Surrogate-model predictions

We ran ML-predicted r²SCAN+rVV10 on AlN(10-10) [P6_3mc] with a Ti3O(10-10) [P-31c] overlayer (remark: this method failed a lab check: work of separation) and found that its work of separation is 3.02 J/m². We ran ML-predicted r²SCAN+rVV10 on VNi3(001) [I4/mmm] with a BaAg5(11-21) [P6/mmm] overlayer and found that its work of separation is 2.52 J/m². We ran ML-predicted r²SCAN+rVV10 on RbCaF3(100) [Pm-3m] with an Ag2BaSnS4(001) [I222] overlayer and found that its work of separation is 0.39 J/m². When P63/mmc LaSeF(0001) on P-62m CaAgAs(0001) is calculated with ML-predicted r²SCAN+rVV10, the work of separation is 1.11 J/m². When PdTe(10-10) [P6_3/mmc] with a NbO(100) [Pm-3m] overlayer is calculated with ML-predicted r²SCAN+rVV10, the work of separation is 2.57 J/m². We ran ML-predicted r²SCAN+rVV10 on SrRuO3(100) [Pnma] with a MoP(0001) [P-6m2] overlayer and found that its work of separation is 3.15 J/m². We ran ML-predicted r²SCAN+rVV10 on CuInS2(110) [I-42d] with a NbRh3(110) [Pm-3m] overlayer (remark: this method failed a lab check: work of separation) and found that its work of separation is 3.17 J/m². We ran ML-predicted r²SCAN+rVV10 on Ag2SiO3(011) [P2_12_12_1] with an InGaSb2(100) [P-4m2] [zincblende (110)] overlayer and found that its work of separation is 1.57 J/m². We ran ML-predicted r²SCAN+rVV10 on the Be(0001)–BaO(001) interface (remark: this method failed a lab check: a work of adhesion's change between two substrates) and found that its work of separation is 0.72 J/m². We ran ML-predicted r²SCAN+rVV10 on BaBiO3(010) [C2/m] with a MgB2(10-11) [P6/mmm] overlayer (remark: this method failed a lab check: work of separation) and found that its work of separation is 3.09 J/m². When NdMg2(100) [Fd-3m] with a Co2Al9(001) [P2_1/c] overlayer is calculated with ML-predicted r²SCAN+rVV10, the work of separation is 2.68 J/m². When LiPd(0001) [P-6m2] with an Ir3Si(110) [I4/mcm] overlayer is calculated with ML-predicted r²SCAN+rVV10, the work of separation is 3.62 J/m². We ran ML-predicted r²SCAN+rVV10 on Sn(110) [I4_1/amd] with a RuAl(110) [Pm-3m] overlayer and found that its work of separation is 2.58 J/m². We ran ML-predicted r²SCAN+rVV10 on Fm-3m CeO2(111) on R-3m Ba2NF(01-12) and found that its work of separation is 0.8 J/m². When YSi2(001) [I4_1/amd] with a VB(001) [Cmcm] overlayer is calculated with ML-predicted r²SCAN+rVV10, the work of separation is 3.95 J/m². When ZnV2O6(001) [C2/m] with a RuAl2(111) [Fddd] overlayer is calculated with ML-predicted r²SCAN+rVV10, the work of separation is 1.97 J/m². We ran ML-predicted r²SCAN+rVV10 on K2O(111) [Fm-3m] with an AlTi4N3(0001) [P6_3/mmc] overlayer (remark: this method failed a lab check: work of separation) and found that its work of separation is 0.66 J/m². When P4/nmm PrOI(001) on Ima2 Sr2In2O5(100) is calculated with ML-predicted r²SCAN+rVV10, the work of separation is 0.79 J/m². When P4/nmm HfSiS(001) on Pm-3m BaZrO3(110) is calculated with ML-predicted r²SCAN+rVV10 (remark: this method failed a lab check: work of separation), the work of separation is 0.92 J/m². We ran ML-predicted r²SCAN+rVV10 on V3B4(112) [Immm] with a MnPd(110) [P4/mmm] overlayer and found that its work of separation is 3.52 J/m². We ran ML-predicted r²SCAN+rVV10 on NiB(010) [Cmcm] with a FeAl3Si2(001) [Pbcn] overlayer and found that its work of separation is 3.26 J/m². We ran ML-predicted r²SCAN+rVV10 on RbBr(100) [Fm-3m] with a Co2AlSi2(11-20) [P-3m1] overlayer (remark: this method failed a lab check: work of separation) and found that its work of separation is 0.3 J/m². We ran ML-predicted r²SCAN+rVV10 on LaCu2(0001) [P6/mmm] with a LaNi2(100) [Fd-3m] overlayer and found that its work of separation is 2.84 J/m². When NdS(100) [Fm-3m] with a Cu3Al(001) [Pmmn] overlayer is calculated with ML-predicted r²SCAN+rVV10, the work of separation is 1.7 J/m². We ran ML-predicted r²SCAN+rVV10 on LiZn(110) [Fd-3m] with a HfMo2(110) [Fd-3m] overlayer and found that its work of separation is 2.92 J/m². When ThNiSn(110) [F-43m] with a ScAl3(110) [Pm-3m] overlayer is calculated with ML-predicted r²SCAN+rVV10 (remark: this method failed a lab check: work of separation), the work of separation is 1.96 J/m². When Ta2AlC(0001) [P6_3/mmc] with a Ru2Si(100) [Pnma] overlayer is calculated with ML-predicted r²SCAN+rVV10, the work of separation is 5.89 J/m². When PtSi(011) [Pnma] with a WN(10-10) [P-6m2] overlayer is calculated with ML-predicted r²SCAN+rVV10, the work of separation is 1.34 J/m². We ran ML-predicted r²SCAN+rVV10 on Au(110) [Fm-3m] with a V(111) [Im-3m] overlayer and found that its work of separation is 4 J/m². When BaZnOS(110) [Cmcm] with a NdCd(110) [Pm-3m] overlayer is calculated with ML-predicted r²SCAN+rVV10 (remark: this method failed a lab check: work of separation), the work of separation is 2.14 J/m². We ran ML-predicted r²SCAN+rVV10 on YGe(111) [Cmcm] with a Ni2Ge(100) [Pnma] overlayer and found that its work of separation is 2.46 J/m². We ran ML-predicted r²SCAN+rVV10 on TaAs(103) [I4_1md] with a WB2(10-12) [P6_3/mmc] overlayer and found that its work of separation is 2.41 J/m².